These calculated values have been blurred a little, so none is exact.

If you need the conduction-band offset (In0.5Ga0.5As minus In0.5Al0.5As) for the InAlAs (In fraction 0.5)/InGaAs (In fraction 0.5) heterojunction, (001) orientation, at the in-plane lattice constant of InP, approximate HSE06 + spin-orbit coupling gives -0.51 eV.
The predicted conduction-band offset (In0.1875Ga0.8125P minus Al0.3125Ga0.6875As0.4375P0.5625) for the Al0.3125Ga0.6875As0.4375P0.5625/InGaP (In fraction 0.1875) heterojunction, (001) orientation, at the in-plane lattice constant of AlP, using approximate HSE06 + spin-orbit coupling, is about 0.19 eV.
According to approximate HSE06 + spin-orbit coupling, the conduction-band offset (Ge minus GaAs) for the GaAs/Ge heterojunction, (110) orientation, at the in-plane lattice constant of GaAs (remark: this method failed a lab check: barrier for electrons) equals about -0.07 eV.
The approximate dielectric-dependent hybrid + spin-orbit coupling number for the conduction-band offset (β-In0.25Ga1.75O3 minus β-Al0.25In0.25Ga1.5O3) of the β-Al0.25In0.25Ga1.5O3/β-(In0.125Ga0.875)2O3 heterojunction, (010) orientation, at the in-plane lattice constant of β-Ga2O3 is -0.3 eV.
The entry for the GaAsSb (Sb fraction 0.9375)/Al0.1875Ga0.8125As0.25Sb0.75 heterojunction, (001) orientation, at the in-plane lattice constant of GaAs0.125Sb0.875 records the approximate HSE06 + spin-orbit coupling conduction-band offset (Al0.1875Ga0.8125As0.25Sb0.75 minus GaAs0.0625Sb0.9375) as -0.21 eV.
When the In0.1875Ga0.8125As0.75P0.25/AlGaAs (Al fraction 0.8125) heterojunction, (001) orientation, at the in-plane lattice constant of GaAs is treated with approximate HSE06 + spin-orbit coupling, the conduction-band offset (Al0.8125Ga0.1875As minus In0.1875Ga0.8125As0.75P0.25) is about 0.23 eV.
Based on approximate HSE06 + spin-orbit coupling, the conduction-band offset (AlAs0.6875Sb0.3125 minus AlAs) for the AlAs/AlAsSb (Sb fraction 0.3125) heterojunction, (001) orientation, at the in-plane lattice constant of GaAs0.9375Sb0.0625 is estimated at about 0.0 eV.
Approximate HSE06 + spin-orbit coupling puts the conduction-band offset (In0.125Ga0.875As0.25P0.75 minus AlP) for the AlP/In0.125Ga0.875As0.25P0.75 heterojunction, (001) orientation, at the in-plane lattice constant of Al0.875Ga0.125P at 0.6 eV.
For the conduction-band offset (Si0.0625Ge0.9375 minus GaAs) of the GaAs/SiGe (Ge fraction 0.9375) heterojunction, (110) orientation, at the in-plane lattice constant of GaAs (remark: this method failed a lab check: barrier for electrons), approximate HSE06 + spin-orbit coupling yields about 0.0 eV.
Density functional theory with approximate HSE06 + spin-orbit coupling puts the conduction-band offset (Ge0.96875Sn0.03125 minus GaAs) for the GaAs/GeSn (Sn fraction 0.03125) heterojunction, (110) orientation, at the in-plane lattice constant of GaAs (remark: this method failed a lab check: barrier for electrons) at -0.28 eV.
Within the approximate HSE06 + spin-orbit coupling approximation, the conduction-band offset (GaAs minus Al0.1875Ga0.8125As0.9375Sb0.0625) for the Al0.1875Ga0.8125As0.9375Sb0.0625/GaAs heterojunction, (001) orientation, at the in-plane lattice constant of GaAs takes the value -0.2 eV.
Based on approximate HSE06 + spin-orbit coupling, the conduction-band offset (ZnSe minus Hg0.125Zn0.625Cd0.25S) for the Hg0.125Zn0.625Cd0.25S/ZnSe heterojunction, (001) orientation, at the in-plane lattice constant of Cd0.0625Mg0.9375S is estimated at about 0.25 eV.
If you need the conduction-band offset (LaAl0.75Lu0.25O3 minus PbGeO3) for the PbGeO3/LaAl0.75Lu0.25O3 heterojunction, (001) orientation, at the in-plane lattice constant of PbGeO3 (remark: this method failed a lab check: barrier for electrons), approximate dielectric-dependent hybrid + spin-orbit coupling gives 4.4 eV.
Next is the InAlAs (In fraction 0.875)/In0.3125Al0.6875As0.875Sb0.125 heterojunction, (001) orientation, at the in-plane lattice constant of InP, where approximate HSE06 + spin-orbit coupling puts the conduction-band offset (In0.3125Al0.6875As0.875Sb0.125 minus In0.875Al0.125As) at 0.78 eV.
For reference, the approximate HSE06 + spin-orbit coupling conduction-band offset (InAs0.6875P0.3125 minus ZnTe) for the ZnTe/InAsP (P fraction 0.3125) heterojunction, (110) orientation, at the in-plane lattice constant of GaSb (remark: this method failed a lab check: barrier for electrons) is about -1.6 eV.
The predicted conduction-band offset (InP0.9375Sb0.0625 minus AlP0.25Sb0.75) for AlP0.25Sb0.75/InP0.9375Sb0.0625 on InP(110), using approximate HSE06 + spin-orbit coupling, is about -0.24 eV.
Density functional theory with approximate HSE06 + spin-orbit coupling puts the conduction-band offset (Si0.875Sn0.125 minus Si0.59375Ge0.40625) for Si0.59375Ge0.40625/Si0.875Sn0.125 on Ge(001) at about -0.2 eV.
For the AlSb/InAsSb (Sb fraction 0.0625) heterojunction, (001) orientation, at the in-plane lattice constant of AlSb, the conduction-band offset (InAs0.9375Sb0.0625 minus AlSb) at the approximate HSE06 + spin-orbit coupling level of theory is -1.38 eV.
